Learned estimates of DFT results for real and hypothetical materials (not simulated directly)

Task: estimate the ML-HSE06 hybrid DFT result for beryllium sulfide (#181).
Answer: sub-gap reflectivity R 0.152

Task: estimate the ML-HSE06 hybrid DFT result for Pd3Sr2O8 (#166).
Answer: sub-gap reflectivity R 0.158

Task: estimate the ML-r2SCAN meta-GGA result for BiRaO2Cl (#63).
Answer: sub-gap reflectivity R 0.104

Task: estimate the ML-HSE06 hybrid DFT result for KHoW2O8 (C2/c).
Answer: sub-gap reflectivity R 0.105

Q: What does ML-HSE06 hybrid DFT give for Rh2FeCuO5 (#194)?
A: The sub-gap reflectivity R is 0.214.

Task: estimate the ML-HSE06 hybrid DFT result for Sr6SSe5 (#12).
Answer: sub-gap reflectivity R 0.131

Task: estimate the ML-r2SCAN meta-GGA result for PbWSiN4 (P63).
Answer: sub-gap reflectivity R 0.178

Task: estimate the ML-HSE06 hybrid DFT result for FeLi2F9 (#12).
Answer: sub-gap reflectivity R 0.0478

Q: What does ML-HSE06 hybrid DFT give for GaYO3 (#167)?
A: The sub-gap reflectivity R is 0.111.

Q: What does ML-r2SCAN+U and HSE06 give for MgNdTi(PO4)3 (R3c)?
A: The sub-gap reflectivity R is 0.073.

Q: What does ML-HSE06 hybrid DFT give for TaAlCa2O6 (#87)?
A: The sub-gap reflectivity R is 0.104.

Task: estimate the ML-HSE06 hybrid DFT result for SbS2 (#12).
Answer: sub-gap reflectivity R 0.268

Task: estimate the ML-HSE06 hybrid DFT result for C7H8ClNOZn (P212121).
Answer: sub-gap reflectivity R 0.0609

Q: What does ML-HSE06 hybrid DFT give for Li2SnF6 (I4/mmm)?
A: The sub-gap reflectivity R is 0.0303.

Q: What does ML-r2SCAN meta-GGA give for TlRhGeS4 (R-3)?
A: The sub-gap reflectivity R is 0.233.

Q: What does ML-HSE06 hybrid DFT give for KCuSbO4 (Cmce)?
A: The sub-gap reflectivity R is 0.086.

Q: What does ML-HSE06 hybrid DFT give for CeGeBO5 (#144)?
A: The sub-gap reflectivity R is 0.086.

Task: estimate the ML-r2SCAN+rVV10 and PBEsol+U result for Ba2MnSb2 (Ibam).
Answer: sub-gap reflectivity R 0.281

Q: What does ML-r2SCAN meta-GGA give for Pd2BiTlO4 (#1)?
A: The sub-gap reflectivity R is 0.261.

Q: What does ML-r2SCAN meta-GGA give for SrSi6O8 (#66)?
A: The sub-gap reflectivity R is 0.090.

Q: What does ML-r2SCAN meta-GGA give for Y3SmSe6 (#11)?
A: The sub-gap reflectivity R is 0.209.

Task: estimate the ML-HSE06 hybrid DFT result for RaSrTi5Pd4O18 (R3).
Answer: sub-gap reflectivity R 0.216

Q: What does ML-HSE06 hybrid DFT give for BeMgSe2 (#33)?
A: The sub-gap reflectivity R is 0.143.

Q: What does ML-r2SCAN and r2SCAN+rVV10 give for AgErBaSeS2 (#63)?
A: The sub-gap reflectivity R is 0.177.

Q: What does ML-HSE06 hybrid DFT give for AgYBaTe2S (#63)?
A: The sub-gap reflectivity R is 0.206.

Q: What does ML-r2SCAN meta-GGA give for V3Al2Rb5O13 (#15)?
A: The sub-gap reflectivity R is 0.0600.

Q: What does ML-HSE06 hybrid DFT give for MnMgSm2O6 (#14)?
A: The sub-gap reflectivity R is 0.134.

Q: What does ML-HSE06 hybrid DFT give for Y2ErSe3Cl3 (Pmmn)?
A: The sub-gap reflectivity R is 0.130.

Q: What does ML-HSE06 hybrid DFT give for Mo2TiSc2La2O14 (#3)?
A: The sub-gap reflectivity R is 0.123.

Q: What does ML-r2SCAN and r2SCAN+rVV10 give for Na3SbS2O2 (I-43m)?
A: The sub-gap reflectivity R is 0.090.

Q: What does ML-HSE06 hybrid DFT give for Er3AlS6 (#11)?
A: The sub-gap reflectivity R is 0.166.

Q: What does ML-r2SCAN meta-GGA give for Ca4PtTi2O10 (Cmce)?
A: The sub-gap reflectivity R is 0.150.